GaAs0.6875Sb0.3125/In0.4375Al0.5625As on GaSb(001) by ML-HSE06 + spin-orbit coupling (remark: this method failed a lab check) → conduction band discontinuity ΔE_c (positive if higher in In₀.₄₃₇₅Al₀.₅₆₂₅As) 0.38 eV